Compound; Symmetry; System; Method; Specific surface energy [J m-2]
tetragonal Tl4K4Hg3CdTe4; P4mm; (001) surface plane; ML-r2SCAN+rVV10; 0.30
orthorhombic Hf7MoAs16; P222; (111) surface plane; ML-DFT (r2SCAN); 1.05
orthorhombic Mg2OSe; Pmmn; (110) surface plane; ML-DFT (r2SCAN); 0.80
cubic Zr3Cd3N; Fd-3m; (111) surface plane; ML-r2SCAN+rVV10; 1.57
triclinic C16H13N3; P-1; (001) surface plane; ML-r2SCAN+rVV10; 0.10
monoclinic Hf3W2InGaSi; P2_1/m; (011) surface plane; ML-DFT (r2SCAN); 2.03
tetragonal Ti2NbSb; P4_2/mmc; (112) surface plane; ML-DFT (r2SCAN); 1.63
rhombohedral Li4BaAs2; R-3m; (10-17) surface plane; ML-r2SCAN+rVV10; 0.65
orthorhombic ThVN2; Pnma; (111) surface plane; ML-DFT (r2SCAN); 1.71
rhombohedral Na2SiTeO6; R3; (10-17) surface plane; ML-DFT (r2SCAN); 0.77
monoclinic Mo2N3; Cm; (11-2) surface plane; ML-DFT (r2SCAN); 2.07
tetragonal Ga4P3N; P4/mmm; (110) surface plane; ML-r2SCAN+rVV10; 0.56
trigonal LuIrBr; P-3m1; (0001) surface plane; ML-r2SCAN+rVV10; 0.13
triclinic Nd3AlSe6; P1; (1-11) surface plane; ML-r2SCAN+rVV10; 0.69
Sr(BF4)F; P21; (11-1) surface; ML-DFT (r2SCAN); 0.32
hexagonal ScHf2Zn6; P6/mmm; (0001) surface plane; ML-DFT (r2SCAN); 1.66
cubic MgHfRh2; Fm-3m; (210) surface plane; ML-DFT (r2SCAN); 2.25
tetragonal CoTc2Ir; P4/mmm; (112) surface plane; ML-DFT (r2SCAN); 2.89
orthorhombic ZrCoNi; Imma; (001) surface plane; ML-DFT (r2SCAN); 2.24
Zr2Te4Pd3Pt6; Cmcm; (110) surface; ML-DFT (r2SCAN); 0.75
monoclinic AgSbOS; P2_1; (001) surface plane; ML-DFT (r2SCAN); 0.23
tetragonal LaCrCoSi2; P4/nmm; (001) surface plane; ML-DFT (r2SCAN); 1.49
Co3Si15S4O18; Cmmm; (010) surface; ML-r2SCAN+rVV10; 0.32
cubic ordered AuZn0.25Cd1.75; P-43m; (211) surface plane; ML-DFT (r2SCAN); 0.68